Predictions of a model fitted to DFT (not simulated directly).

| compound | symmetry | system | theory | remark | result |
|---|---|---|---|---|---|
| film of NbC on AlGaSb2 (001) | - | - | ML-r2SCAN meta-GGA | - | interfacial energy γ 1.14 J/m² |
| AcBiI6 | C2 | - | ML-r2SCAN+rVV10 | - | effective mass of holes 1.72 mₑ |
| Sr5Pd3O12 | P-62m | Pd and Sr on each other's sites, charge: 0 | ML-r2SCAN meta-GGA | - | total energy change on exchanging the positions of two nearby atoms 2.83 eV |
| AsBa6Bi3Ca2Se2 | C2 | Ca/Se site exchange, charge: 0 | ML-r2SCAN+rVV10 | - | total energy change on exchanging the positions of two nearby atoms 4.41 eV |
| Fm-3m K2O(111) on Fm-3m BaTe(100) | - | - | ML-r2SCAN+rVV10 with HSE06 band edges | - | VBO (film − the substrate) 0.38 eV |
| non-crystalline Si0.81Sc0.19OxNy (N/(N+O) = 0.07) | - | - | an ML model of a learned potential | - | mass per unit volume 2.48 g/cc |
| Ir4Si3H4Br4P10 | P-1 | - | ML-r2SCAN meta-GGA | - | estimated E_gap 1.86 eV |
| Be4BPS4 | R3m | (11-20) surface, from the bulk band edges | ML-r2SCAN meta-GGA | - | ionisation energy 5.75 eV |
| CuO10P2Si2 | P21/c | (0 1 0)-oriented surface, from the bulk band edges | ML-HSE06 hybrid DFT | - | ionisation energy 9.38 eV |
| BiO4Sb | C2/c | - | ML-r2SCAN meta-GGA | - | isotopically pure average lattice thermal conductivity at 300 K (r2SCAN, BTE) 7.1 W/(m·K) |
| amorphous SiO2/HfO2 gate stack with 75% Zr–25% Li oxide dipole layer | - | - | ML-r2SCAN meta-GGA | a learned potential made the glass; this method failed a lab check; the HfO2 is largely crystalline | ΔV_T -0.362 V |
| BBa2N4P | P21/m | - | ML-r2SCAN meta-GGA | - | isotopically pure average lattice thermal conductivity at 300 K (r2SCAN, BTE) 3.8 W/(m·K) |